Machine-learning estimates, not calculations

formula; functional; remark; ideal work of separation [J/m²]
cubic zirconium nitride (100) on top of cubic silicon(110); estimated r2SCAN+rVV10; this method failed a lab check: work of separation; 2.06
tetragonal dizirconium silicide (001) on top of orthorhombic lead bromide (100); estimated r2SCAN+rVV10; this method failed a lab check: work of separation; 2.11
P6/mmm TaB2(0001) on C2/m Pt3Si(11-1); estimated r2SCAN+rVV10; -; 5.08
tetragonal MnPd(001) on top of cubic ScPd3(110); estimated r2SCAN+rVV10; -; 3.77
orthorhombic FeAl3Si2(100) on top of body-centered cubic molybdenum(100); estimated r2SCAN+rVV10; -; 4.64
P-3m1 Ni2In3(10-10) on P6/mmm AlB2(0001); estimated r2SCAN+rVV10; -; 2.78
L12 NbRh3(111) on top of body-centered cubic sodium(110); estimated r2SCAN+rVV10; -; 1.61
orthorhombic scandium aluminate (100) on top of rhombohedral boron subphosphide (10-11); estimated r2SCAN+rVV10; -; 2.35
cubic beryllium sulfide (110) on top of cubic germanium telluride (110); estimated r2SCAN+rVV10; -; 0.32
calcium(111)/Hf-ended strontium hafnate (010); estimated r2SCAN+rVV10; this method failed a lab check: a work of adhesion's change between two substrates; 1.3
orthorhombic FeAl6(100) on top of bct indium(110); estimated r2SCAN+rVV10; -; 1.25
tetragonal dizirconium silicide (001) on top of L12 ThRh3(100); estimated r2SCAN+rVV10; -; 6.09
hexagonal niobium nitride (10-12) on top of cubic cobalt(II,III) oxide (100); estimated r2SCAN+rVV10; this method failed a lab check: work of separation; 4.77
cubic silicon(111) on top of B1 lithium hydride (100); estimated r2SCAN+rVV10; -; 0.89
cubic Ta3Al2C(100) on top of orthorhombic calcium sulfate (010); estimated r2SCAN+rVV10; this method failed a lab check: work of separation; 1.14
face-centered cubic rhodium(111) on top of tetragonal yttrium pyrogermanate (001); estimated r2SCAN+rVV10; this method failed a lab check: work of separation; 1.13
Pm-3m LaPd3(111) on R32 Ni3Se2(01-12); estimated r2SCAN+rVV10; -; 1.38
P-62m Pt2Ge(10-10) on Fm-3m DyH2(110); estimated r2SCAN+rVV10; -; 2.71
cubic praseodymium dihydride (111) on top of tetragonal thallium indium diselenide (100); estimated r2SCAN+rVV10; this method failed a lab check: work of separation; 0.98
trigonal titanium ditelluride (0001) on top of hexagonal praseodymium(0001); estimated r2SCAN+rVV10; -; 2.11
L12 VRh3(110) on top of cubic LaMg2(110); estimated r2SCAN+rVV10; -; 3.97
gold(111)/yttrium diboride (10−11); estimated r2SCAN+rVV10; this method has passed no lab check, and failed one on pairs that react; 2.62
hexagonal dihafnium sulfide (0001) on top of cubic lead selenide (100); estimated r2SCAN+rVV10; this method failed a lab check: work of separation; 2.74
cubic scandium arsenide (100) on top of B1 holmium monosulfide (100); estimated r2SCAN+rVV10; -; 1.71